Neural-network predictions for real and hypothetical materials

RbUO2(NO3)3 (rubidium uranyl trinitrate) [No. 2] by ML-DFT-HSE06 => estimated Eg 4.6 eV